Rough figures, taken from calculations and perturbed at random.

The approximate r2SCAN (VASP, relaxed) segregation energy from the bulk for a substitutional boron dopant at the amorphous-Ti0.50Si0.50-on-Si contact (wide sample 6, atomic layer 1, Si site 5, neighbouring atoms: 1 Ti and 4 Si) is -0.4 eV.
Density functional theory with approximate r2SCAN (VASP, unrelaxed, k points: 4) puts the segregation energy from the bulk for Si0.5Ge0.5 contacted by amorphous Ti0.50(Si,Ge)0.50 (sample 1) with Ga in place of Ge at site 4 of plane 4 (neighboring atoms: 2 Ge, 2 Si) at about -0.28 eV.
As for a-Ti0.62(Si,Ge)0.38/Si0.5Ge0.5 contact sample #1 with Si-site P (plane 1, site #3, neighbors 2 × Ti, 1 × Ge, 2 × Si), the segregation energy from the bulk with approximate r2SCAN (VASP, relaxed, k points: 4) comes out at about -1.46 eV.
Our approximate r2SCAN (VASP, relaxed) estimate of the segregation energy from the bulk for the antimony dopant replacing silicon at site 8 of atomic plane 5 (coordinated by 4 Si) at the interface between silicon and amorphous Ti0.50Si0.50, wide sample 1 is about -0.05 eV.
In the case of sample 3 of the Si/amorphous Ti0.50Si0.50 junction with Si replaced by Sb at site 4 of the film (neighbour shell of 7 Ti and 3 Si), the segregation energy from the bulk from approximate r2SCAN (VASP, relaxed, k points: 4, spin orbit: False) is about 0.7 eV.
The approximate HSE06 with spin–orbit coupling prediction for the segregation energy from the bulk of Si0.5Ge0.5 contacted by amorphous Ti0.50(Si,Ge)0.50 (wide sample 3) with the Si atom at site 3 of plane 5 (first neighbours: 1 Ge, 3 Si) replaced by Ga is -0.19 eV.
In approximate r2SCAN (VASP, relaxed), the segregation energy from the bulk associated with a substitutional selenium dopant at the amorphous-Ti0.50Si0.50-on-Si contact (wide sample 1, atomic layer 2, Si site 1, neighbouring atoms: 1 Ti and 4 Si) is about -1.00 eV.
The segregation energy from the bulk obtained with approximate HSE06 with spin–orbit coupling for C for Si in plane 1 (site 1, with 1 Ti, 1 Ge and 3 Si as neighbours) at a contact of amorphous Ti0.50(Si,Ge)0.50 on Si0.5Ge0.5, sample 17 is -0.70 eV.
Approximate HSE06 with spin–orbit coupling puts the segregation energy from the bulk for S_Si at the a-Pt0.50Si0.50/Si contact (plane 2, site 2, 4 Si neighbours, sample 4) at about -1.65 eV.
In the approximate r2SCAN (VASP, relaxed, force limit: 0.01) description of the Se dopant occupying Si site 14 in the amorphous Ti0.50Si0.50 contact film on Si (wide sample 5, neighboring atoms: 5 Ti and 3 Si), the segregation energy from the bulk is about -1.58 eV.
Applied to Si0.5Ge0.5 contacted by amorphous Ti0.50(Si,Ge)0.50 (sample 9) with As in place of Ge at site 3 of plane 5 (neighboring atoms: 3 Ge, 1 Si), approximate HSE06 with spin–orbit coupling gives the segregation energy from the bulk as -0.1 eV.
